According to ML-r²SCAN+rVV10, Pd(001)/RuB2(210) (remark: this method failed a lab check) has a work of separation of 3.91 J/m².

At the ML-r²SCAN with HSE06's shift level, a-(SiO2)0.447(HfO2)0.279(Ta2O5)0.117(TiO2)0.156 (remark: a learned potential made the glass; this method failed a lab check) shows a predicted Tauc gap of 4.59 eV.

At the ML-r²SCAN+rVV10 level, amorphous Ge24P45S31 (remark: a learned potential made the glass) shows a formation energy of -0.06 eV/atom.

At the ML-r²SCAN+rVV10 level, amorphous Mo90Zr10 oxynitride with 41% N (remark: a learned potential made the glass) shows a Young's modulus of 118 GPa.